compound, space group, case, theory, remark, result
P42/mnm FeGa3(111) on Fdd2 Sr3P4(100), -, -, ML-r²SCAN+rVV10 with HSE06 band edges, -, valence band offset (film relative to the substrate) 0.28 eV
RhSb contact to c-BN(001), -, -, ML-r2SCAN, -, specific interfacial energy 5.01 J/m²
Be₁₃B₂Sb₂C₅N₂, I4/mmm, -, ML-r2SCAN, -, modulus of rigidity 138 GPa
amorphous SiO₂–HfO₂ dielectric stack incorporating a layer of Ga–Nb–O with cation fractions of 50% Ga and 50% Nb, -, -, ML-r2SCAN, a learned potential made the glass; this method failed a lab check; the HfO2 is largely crystalline, change in threshold voltage 0.001 V
CuPaO₄, Pnc2, -, ML-r2SCAN, -, heat of formation -2.40 eV per atom
TiN(001)/ZnWO₄(010) stack, -, -, ML-r²SCAN+rVV10, this method failed a lab check, W_sep 1.10 J/m²
Al0.3125Ga0.6875P/Al0.375Ga0.625As0.625P0.375 on GaSb(001), -, -, ML-HSE06+SOC, this method failed a lab check, conduction band offset (second layer relative to the first layer) 0.18 eV
Sb(011̄2)/1L MoS₂ junction, -, -, ML-r²SCAN+rVV10, -, unrelaxed work of separation W_sep 0.36 J/m²
FeNiBeSi(100) slab, F4̄3m, -, ML-r2SCAN, -, surface energy per unit area 2.69 J/m²
AuInS₂, P2₁, -, ML-HSE06, -, predicted band gap 2.05 eV
amorphous Ti41Mg41La11Ga7 oxide, -, -, an ML model of a learned potential, -, mass density (ρ) 4.29 g cm⁻³
ZrIr₃ contact to ZnS(110), -, -, ML-r2SCAN, -, specific interfacial energy 0.74 J/m²
Gd₃ScO₆, Ia3̄, -, ML-r2SCAN, -, modulus of rigidity 60 GPa
MgPdSe, F4̄3m, "neutral Va_Se, Se-rich", ML-r²SCAN+rVV10, -, formation energy 2.80 eV
CaSeO₄, I4₁/a, "Caᵢ, in the growth that favours it most", ML-r²SCAN with HSE06 band edges, further charges may be stable, E_form (EF at midgap) 3.98 eV
Y3InO6, Cmc21, "(100) surface, from the bulk band edges", ML-r2SCAN, -, valence band maximum below the vacuum level 5.19 eV
YCu₅ contact to ZnTe(001), -, -, ML-r2SCAN, -, specific interfacial energy 0.09 J/m²
Sr₄Ge₃O₁₀, P2/c, -, ML-r²SCANh, -, heat of formation -2.60 eV per atom
Ca₃Cd(O₂)₄, R3̄, -, ML-HSE06, without LO-TO splitting, highest Γ-point phonon frequency 908 cm-1
CuRhO₂(011̄2) (R3̄m)/CoSb₃(110) (Im3̄) heterojunction, -, -, ML-r²SCAN+rVV10 with HSE06 band edges, -, valence band offset (film relative to the substrate) -0.99 eV
Gd₄NbVO₁₀(102̄) slab, P1, -, an ML model of the study of adsorption in HSE06+D4 (starting from r²SCAN+rVV10's structures), -, S adsorption energy (HSE06+D4) -1.14 eV
R-3m RbErS2(10-14) on Fm-3m MgS(100), -, -, ML-r²SCAN+rVV10 with HSE06 band edges, 4f levels left out, valence band offset (film relative to the substrate) 0.21 eV
ZrSiTe/1L PdS₂ junction, -, -, ML-r²SCAN+rVV10, -, unrelaxed work of separation W_sep 0.27 J/m²
Ba₂V(BO₃)₂, C2/m, "neutral Va_O, O-rich", ML-r²SCAN+U, -, formation energy 6.36 eV